Surrogate-model predictions

| Crystal | System | Functional | Binding energy (positive if they attract) (Zn_B(-1) + v_N(-1) → Zn_B–v_N(-2)) [eV] |
|---|---|---|---|
| cubic BN | one Zn atom in place of a host B atom immediately neighbouring a vacancy on the N sublattice | ML-HSE06 | 2.31 |